Machine-learning estimates, not calculations

crystal & space group & system & theory & remark & transition level below conduction band (0/-1) [eV] \\
\hline
monoclinic HfO2 & P21/c & F on O's site next to Re on Hf's site & ML-predicted DFT-HSE06 & shallow levels aren't counted & 0.99 \\